Compound; Space group; Method; Shear modulus μ [GPa]
trigonal Pt2In2Te5; #164; ML-r2SCAN+rVV10; 18.9